Within ML-r²SCAN, monoclinic Sc₂Pt₂MnAs (space group Pm) is found to have an estimated band gap of 0.00 eV. Within ML-r²SCAN, triclinic TbBW₂O₈ (space group P1̄) is found to have a hole effective mass mh* of 8.0 m_e. tetragonal NiZnGa₄ (space group I4/mcm) was studied in ML-r²SCAN, where its formation energy from the elements equals -0.14 eV atom⁻¹. Within ML-r²SCAN, monoclinic Ba₃Ca₁₂MgBe₃Co (space group P2₁/m) is found to have a formation energy from the elements of 0.09 eV atom⁻¹. Within ML-r2SCAN+rVV10 with HSE06 band edges, Bi on Mn's site in CaMn2Bi2 (space group P21/m) (remark: further charges may be stable) is found to have an E(1+/0) - E_VBM of 0.19 eV. Within ML-r2SCAN+rVV10, monoclinic La₄RhB₃ (space group P2/c) is found to have a free-carrier plasma frequency of 2.12 eV. monoclinic ZrPt₉Sb₂ (space group P2₁) was studied in ML-r²SCAN, where its estimated band gap equals 0.00 eV. A substitutional boron impurity at the silicon site in orthorhombic Si₂(CN₂)N₂ (space group Aea2) was studied in ML-r2SCAN with HSE06 band edges (remark: further charges may be stable), where its E(1+/0) - E_VBM equals 0.38 eV. tetragonal TiGe₄O₁₀ (space group P4̄2₁m) (carriers: holes) was studied in ML-HSE06 with spin-orbit coupling where it matters, averaged at 300 K, over all directions, where its HSE06 mean hole effective mass mh* equals 1.68 m_e. the ZnS₀.₁₈₇₅Se₀.₇₅Te₀.₀₆₂₅–Zn₀.₃₇₅Cd₀.₆₂₅S₀.₃₁₂₅Se₀.₆₈₇₅ heterointerface (substrate: GaAs(001)) was studied in ML-HSE06+SOC (remark: this method failed a lab check), where its Ec(second layer) - Ec(first layer) equals -0.62 eV. Within ML-r²SCAN, hexagonal La₃InN₂ (space group P6₃/mmc) is found to have a formation energy from the elements of -1.18 eV atom⁻¹. monoclinic FrSrNbSe₄ (space group P2₁/m) was studied in ML-r2SCAN+rVV10, where its hole effective mass mh* equals 1.16 m_e.